a-Ti0.5Si0.27Al0.23O1.885
functional: ML-r2SCAN with HSE06's shift
remark: a learned potential made the glass; this method failed a lab check
estimated Tauc gap: 4.3 eV

Ta3In (P63/mmc)
functional: ML-DFT-r2SCAN
shear modulus: 56 GPa

DyBiO2Se (I4mm, No. 107)
functional: ML-DFT-r2SCAN
static dielectric constant: 60

GeTe2O6 (C2/c, No. 15), point defect Ge_i
functional: ML-DD-RSH-CAM
remark: further charges may be stable
transition level above valence band (0/-1): 4.6 eV